These calculated values have been blurred a little, so none is exact.

The approximate HSE06 functional places the association energy (positive if bound) for neutral defects for a complex of substitutional calcium on the aluminum site and the aluminum vacancy in wurtzite aluminum nitride (remark: the host may rearrange around Ca_Al–v_Al(0); Ca_Al–v_Al can rearrange into a lower defect; v_Al can rearrange into a lower defect) at 1.59 eV.
Our approximate HSE06 estimate of the association energy (positive if bound) for neutral defects for a complex of substitutional indium on the gallium site and substitutional magnesium on the gallium site in zinc-blende gallium arsenide is about -0.24 eV.
With approximate HSE06, the association energy (positive if bound) for neutral defects for a complex of substitutional carbon on the nitrogen site and the nitrogen vacancy in wurtzite gallium nitride is 2.8 eV.
The approximate HSE06 result for the association energy (positive if bound) for neutral defects of an oxygen divacancy in wurtzite zinc oxide is -0.29 eV.
For reference, the approximate HSE06 association energy (positive if bound) for neutral defects for a complex of substitutional magnesium on the silicon site and the oxygen vacancy in α-quartz silica (remark: the host may rearrange around Mg_Si(0)) is about 5.52 eV.
Property: association energy (positive if bound) for neutral defects; system: a complex of substitutional carbon on the nitrogen site and the aluminum vacancy in wurtzite aluminum nitride (P63mc) (remark: C_N–v_Al(0) can rearrange into a lower defect; C_N–v_Al can rearrange into a lower defect; v_Al can rearrange into a lower defect); approximate HSE06 value: 1.7 eV.
Using approximate HSE06, we find that the association energy (positive if bound) for neutral defects for a complex of substitutional carbon on the boron site and substitutional sulfur on the nitrogen site in c-boron nitride (remark: C_B–S_N(0) can rearrange into a lower defect; C_B–S_N can rearrange into a lower defect) is about 2.60 eV.
Our approximate HSE06 estimate of the association energy (positive if bound) for neutral defects for Na on Sn's site next to interstitial H in alpha-SnO (P4/nmm) is about 0.97 eV.
The approximate HSE06 number for the association energy (positive if bound) for neutral defects of a complex of substitutional aluminum on the germanium site and substitutional silicon on the germanium site in alpha-quartz germanium dioxide is about 0.37 eV.
The entry for B on Al's site next to Y on Al's site in wurtzite AlN (P63mc) records the approximate HSE06 association energy (positive if bound) for neutral defects as about 0.75 eV.
We report the approximate HSE06 association energy (positive if bound) for neutral defects for a complex of a substitutional indium atom and a substitutional phosphorus atom in diamond cubic silicon as 2.25 eV.
The entry for a complex of fluorine at an interstitial site and hydrogen at an interstitial site in wurtzite gallium nitride (remark: F_i–H_i can rearrange into a lower defect; F_i can rearrange into a lower defect) records the approximate HSE06 association energy (positive if bound) for neutral defects as 3.89 eV.
Approximate HSE06 association energy (positive if bound) for neutral defects for a complex of substitutional aluminum on the gallium site and substitutional tin on the gallium site in monoclinic IGZO (P2/m, ordered alloy): about -0.34 eV.
The predicted association energy (positive if bound) for neutral defects for a complex of substitutional oxygen on the sulfur site and substitutional rhenium on the tungsten site in tungstenite (tungsten disulfide) (P63/mmc) (remark: the donor level of Re_W is probably too deep), using approximate HSE06, is about -0.27 eV.
